Surrogate-model predictions

[estimated HSE06] monoclinic HfO2, first-neighbour pair formed by Be at a site normally held by Hf and interstitial Li (remark: shallow levels aren't counted): ε(+2/+1) referenced to the valence band edge = 0.4 eV
[ML-estimated HSE06] beta-Ga2O3 in C2/m, nearest-neighbor pair of a Mn interstitial and Si at a Ga site: complex binding energy for total charge +4 = -0.97 eV
[estimated HSE06] α-Al2O3, complex of substitutional Fe on the Al site and a vacancy on the O sublattice at nearest-neighbour separation (remark: shallow levels aren't counted): -1/-2 ionization level above the VBM = 7.07 eV
[surrogate HSE06] silicon, Ag on Si's site next to interstitial Cu: complex binding energy for total charge -1 = 1.27 eV
[surrogate HSE06] wurtzite AlN in P63mc, one H atom in an interstitial position as a nearest neighbour of an extra Fe atom between lattice sites: binding energy (attraction positive) for Fe_i(0) + H_i(-1) → Fe_i–H_i(-1) = 0.32 eV
[ML-estimated HSE06] monoclinic ZrO2, S_O-Ta_Zr complex (remark: shallow levels aren't counted): location of ε(0/-1) above the valence band edge = 4.91 eV
[ML-HSE06] zinc-blende SiC, nearest-neighbour configuration of the Se-on-Si substitution and B substituting for Si: binding energy with the Fermi level at the valence band's top = 0.65 eV